# Surrogate-model predictions for real and hypothetical materials

| Compound | Symmetry | System | Theory | Remark | Result |
|---|---|---|---|---|---|
| amorphous (SiO₂)₀.₇₇₁(BaO)₀.₁₈₈(B₂O₃)₀.₀₄₂ | - | - | ML-r²SCAN+rVV10 | a learned potential made the glass | per-atom formation energy -3.0 eV per atom |
| rhombohedral scandium titanium boride (Sc₁₇TiB₃₆) | R-3m, No. 166 | (0001) surface plane | ML-r²SCAN | - | energy of fluorine adsorption with the regularized-restored SCAN (r²SCAN) functional -2.9 eV |
| amorphous Hf0.8Sr0.2O1.8 on SiGe | - | - | ML-r²SCAN with hybrid band edges | a learned potential made the glass; this method failed a lab check | conduction band discontinuity (Hf₀.₈Sr₀.₂O₁.₈ relative to SiGe) 2.2 eV |
| orthorhombic intermetallic MgTiZn₄ | Pmmm, No. 47 | - | ML-r²SCAN | - | formation enthalpy -0.2 eV per atom |
| monoclinic FeK₂GeP₂S₈ | P2₁/c, No. 14 | - | ML-DD-RSH-CAM with spin-orbit coupling | - | estimated electronic band gap 4.0 eV |
| In6Se7 | P21/m | Al on Se's site | ML-HSE06 | further charges may be stable | trap level Et − Ev (+/0) 0.3 eV |
| trigonal MoB₂Se₄ (10-13) surface | P-3m1, No. 164 | - | ML-r²SCAN+rVV10 | - | ionisation energy 5.2 eV |
| amorphous (Ga₂O₃)₀.₇₃₃(Al₂O₃)₀.₁₇₁(SiO₂)₀.₀₉₅ | - | - | ML-r²SCAN+rVV10 | a learned potential made the glass | mass per unit volume 4.7 g cm⁻³ |
| tetragonal CuAu (110)/trigonal Ta₂C (0001) stack | - | - | ML-r²SCAN+rVV10 | this method failed a lab check | ideal work of separation (W_sep) 4.2 J/m2 |
| Hf7Zn2PdAu4O24 | P-1 | - | ML-HSE06 | without LO-TO splitting | highest-frequency Γ mode without LO–TO splitting 777 1/cm |
| Sc3Cu8 | P-1 | (001) surface | ML-r²SCAN | - | E_vac − EF 4.0 eV |
| monoclinic UIn₂Br₂Cl₄ | C2/m, No. 12 | - | ML-r²SCAN+U+rVV10 | - | formation enthalpy -1.5 eV per atom |